Estimates from a network trained on simulations for possibly hypothetical materials:

Formula; Functional; Remark; n-type Schottky barrier height [eV]
film of Ti2Ga3 on ZnO (10-10); ML-r2SCAN with HSE06 band edges; this method failed a lab check; -0.29